Estimates, from a fitted model

For each compound: ML-estimated temperature of fusion [K]; ML-estimated atomic volume [Å³ per atom]; ML-estimated maximum zone-centre phonon frequency [cm⁻¹]
Li3P11 (Cm, no. 8) = 895, 19.32, 550
Ca3Zr5Ge9 = 1741, 20.7, 280
Ag2CdSnTe4 = 923, 32.6, 180
Mn2H2O3 = 1172, 9.56, 2400
Y2Ni = 1116, 24.2, 180
PTm = 2935, 21.8, 240
AlS (Fd-3m, no. 227) = 1417, 19.35, 430
K3SmCuF8 = 1158, 15.87, 550
B4Hf = 3060, 8.83, 1100
RbSbO3 = 1679, 16.20, 710
Sc4In3 = 1585, 23.1, 250
LaO2 = 2513, 14.99, 690
K4BaTe2Se = 1221, 40.0, 140
SPtO3 = 751, 14.88, 990
Li2H5F7 = 335, 8.97, 2100
Mg2Cs4AlI3Cl8 = 776, 33.1, 430
Sn2NCl5 = 527, 26.0, 690
CsAg (Pm-3m) = 581, 44.7, 100
HgAs2I8 = 437, 39.4, 220
K3LaBr6 = 895, 36.8, 180
Y3Cd4In2Sb3Te7 = 1194, 30.8, 190
Te3AlGe = 905, 29.6, 390
AlSe = 1375, 24.3, 440
VTe12 (I4/mmm, no. 139) = 676, 32.2, 220
Tl4I3Cl3 = 563, 34.5, 180
ScH = 1461, 12.61, 1000
Cu2PdGeSe4 = 943, 21.6, 260
Ni2Ge (Fm-3m, no. 225) = 1314, 11.62, 280
CdIn2Ag2HgTe6 = 977, 32.9, 180
Y3Be39Nb = 1938, 9.76, 850
Li2WI6 = 738, 32.8, 270
Pd2Sc = 1734, 16.46, 260